Machine-learning estimates, not calculations

When orthorhombic CrB(010) deposited on cubic SrTl(111) is calculated with ML-estimated r2SCAN+rVV10, the W_sep is 2.23 J m-2. When tetragonal TeO2(101) deposited on orthorhombic SrCaSi(100) is calculated with ML-estimated r2SCAN+rVV10, the W_sep is 2.4 J m-2.